Estimates, from a fitted model

Columns: ML-estimated bandgap [eV]; ML-estimated Young modulus [GPa]
LaSe0.08S1.92 is 2.34, 90
Gd2.97Nd0.03Zn0.5SiS7 is 2.83, 80
Y2Ti2Se1.5S0.5O5 is 1.28, 130
Ge2Br2O is 2.85, 22
Ge0.9Sn0.1S2 is 3.22, 35
Zr0.6Hf0.4Se2 is 1.06, 56
C4H19K19Hg7N4S19 is 2.71, 22
PAsAl2O8 is 6.95, 63
InAs0.34Sb0.66 is 0.11, 60
Br0.85Cl0.15 is 2.06, 12
ordered Te0.5Se1.5W is 1.43, 80
Y0.94Sm0.06O1.4H0.2 is 5.03, 180
ZnAg2GeSe4 is 1.61, 47
Ba0.9Mn0.1Tm2ZnO5 is 3.86, 170
TbCdAgSe3 is 1.73, 55
Cs3Hf2S11 is 2.63, 29
P1.8As0.2O5 is 5.84, 90
Bi2Te1.9SO0.1 is 0.29, 48
HfCrSbS5 is 1.07, 68
LaAgSnTe4 [P21/c, no. 14] is 0.51, 41
Sr2GeN1.8Li0.2 is 1.17, 90
Cu1.61Li0.39SnS3 is 1.24, 63
CdIn1.98Al0.02S4 is 2.35, 65
LiIn0.04Ga0.96Te2 is 2.09, 33